ML-HSE06 predicts that CaMn2ZnCr4O16 (space group P-3) has an estimated band gap of 2.56 eV.

ML-HSE06 predicts that Na2RbGaO3 (space group C2/m) has an estimated band gap of 4.18 eV.

ML-HSE06 predicts that MgCd15Se16 (space group Im-3m) has an estimated band gap of 0.34 eV.

ML-HSE06 gives PbPaVO5 (space group C2/c) an estimated band gap of 1.86 eV.

ML-HSE06 gives MnAuAsO (space group P4/nmm) an estimated band gap of 0.00 eV.

ML-HSE06 gives CsVO2(SeO3) (space group P21) an estimated band gap of 4.33 eV.

ML-HSE06 predicts that K3LiCoF7 (space group Imm2) has an estimated band gap of 3.76 eV.

ML-HSEsol predicts that ordered Mg0.25Zn0.5Hg0.25P2 (space group P2) has an estimated band gap of 1.94 eV.

ML-GW (G0W0 from r2SCAN) predicts that SrBiO(AsO4) (space group P-1) has an estimated band gap of 5.48 eV.

an ML model of an optimally tuned hybrid with spin-orbit coupling predicts that NaBa3Ti5Ta3O21 (space group Cmc21) has an estimated band gap of 4.10 eV.

ML-HSE06 gives C8H5BrO4 (space group P-1) an estimated band gap of 3.42 eV.

ML-HSE06 gives RuPd2Se2 (space group Ibam) an estimated band gap of 0.00 eV.